Surrogate-model predictions for known or invented materials:

With ML-r²SCAN with HSE06 band edges, we obtain for a film of ScAg on GaAs(001) (remark: this method failed a lab check) an n-type SBH of 0.3 eV. With ML-r²SCAN with HSE06 band edges, we obtain for a film of AuIn2 on AlGaN2(10-10) (remark: this method failed a lab check) an n-type SBH of 2.0 eV. With ML-r²SCAN with HSE06 band edges, we obtain for a film of NiBi2 on SiGe(110) (remark: this method failed a lab check) an n-type SBH of 0.8 eV. Calculations on a film of TaPt3 on 6H-SiC(0001) with ML-r²SCAN with HSE06 band edges (remark: this method failed a lab check) yield an n-type SBH of 1.5 eV. Calculations on LaIr5 on AlGaAs2(001) with ML-r²SCAN with HSE06 band edges (remark: this method failed a lab check) yield an n-type SBH of 0.8 eV. With ML-r²SCAN with HSE06 band edges, we obtain for a film of Hf5Ge3 on Ge(110) (remark: this method failed a lab check) an n-type SBH of 0.5 eV. With ML-r²SCAN with HSE06 band edges, we obtain for a film of HfSi2 on GaN(0001) (remark: this method failed a lab check) an n-type SBH of 0.3 eV. With ML-r²SCAN with HSE06 band edges, we obtain for a film of TiZn3 on c-BN(001) (remark: this method failed a lab check) an n-type SBH of 3.1 eV. Calculations on MgLa on SiGe(001) with ML-r²SCAN with HSE06 band edges (remark: this method failed a lab check) yield an n-type SBH of 0.3 eV. Calculations on a film of NbB on ZnTe(110) with ML-r²SCAN with HSE06 band edges (remark: this method failed a lab check) yield an n-type SBH of 1.0 eV. With ML-r²SCAN with HSE06 band edges, we obtain for a film of NbB on α-Ga2O3(11-20) (remark: this method failed a lab check) an n-type SBH of 0.3 eV. With ML-r²SCAN with HSE06 band edges, we obtain for AuPb2 on GaSb(110) (remark: this method failed a lab check) an n-type SBH of 0.5 eV. With ML-r²SCAN with HSE06 band edges, we obtain for a film of TiCr2 on F-terminated diamond(111) (remark: this method failed a lab check) an n-type SBH of 0.7 eV. Calculations on a film of TiIr on CdZnTe2(110) with ML-r²SCAN with HSE06 band edges (remark: this method failed a lab check) yield an n-type SBH of 0.4 eV. Calculations on a film of MoPt2Si3 on ZnO(0001) with ML-r²SCAN with HSE06 band edges (remark: this method failed a lab check) yield an n-type SBH of -0.7 eV. With ML-r²SCAN with HSE06 band edges, we obtain for LaIr5 on AlGaSb2(001) (remark: this method failed a lab check) an n-type SBH of 0.4 eV. With ML-r²SCAN with HSE06 band edges, we obtain for Ca5Au2 on AlP(001) (remark: this method failed a lab check) an n-type SBH of 0.2 eV. Calculations on a film of PdSn4 on c-BN(001) with ML-r²SCAN with HSE06 band edges (remark: this method failed a lab check) yield an n-type SBH of 3.3 eV. Calculations on a film of Nb4N5 on ZnO(10-10) with ML-r²SCAN with HSE06 band edges (remark: this method failed a lab check) yield an n-type SBH of -0.1 eV. With ML-r²SCAN with HSE06 band edges, we obtain for a film of VCoSi on AlGaN2(10-10) (remark: this method failed a lab check) an n-type SBH of 1.7 eV. Calculations on a film of RuAl on GaN(10-10) with ML-r²SCAN with HSE06 band edges (remark: this method failed a lab check) yield an n-type SBH of 1.2 eV. Calculations on a film of HfSi on β-Ga2O3(100) with ML-r²SCAN with HSE06 band edges (remark: this method failed a lab check) yield an n-type SBH of 0.1 eV. With ML-r²SCAN with HSE06 band edges, we obtain for a film of ScRe2 on Si(111), with interfacial Pt (remark: this method failed a lab check) an n-type SBH of 0.4 eV. Calculations on Mo3Ge on AlGaN2(000-1) with ML-r²SCAN with HSE06 band edges (remark: this method failed a lab check) yield an n-type SBH of 1.9 eV. Calculations on a film of Ta2B on AlP(001) with ML-r²SCAN with HSE06 band edges (remark: this method failed a lab check) yield an n-type SBH of 0.6 eV. With ML-r²SCAN with HSE06 band edges, we obtain for a film of Sc3In on diamond(001) (remark: this method failed a lab check) an n-type SBH of 3.9 eV. With ML-r²SCAN with HSE06 band edges, we obtain for NbPd3 on InGaAs2(001) (remark: this method failed a lab check) an n-type SBH of 0.0 eV. Calculations on a film of NiSi2 on ZnO(000-1) with ML-r²SCAN with HSE06 band edges (remark: this method failed a lab check) yield an n-type SBH of -0.1 eV. With ML-r²SCAN with HSE06 band edges, we obtain for a film of TaV2 on β-Ga2O3(100) (remark: this method failed a lab check) an n-type SBH of 0.2 eV. Calculations on a film of CaSi2 on AlAs(001) with ML-r²SCAN with HSE06 band edges (remark: this method failed a lab check) yield an n-type SBH of 0.7 eV. Calculations on a film of Ni2In3 on GaAs(110) with ML-r²SCAN with HSE06 band edges (remark: this method failed a lab check) yield an n-type SBH of 0.7 eV. With ML-r²SCAN with HSE06 band edges, we obtain for a film of Ni2In3 on diamond(001) (remark: this method failed a lab check) an n-type SBH of 4.4 eV.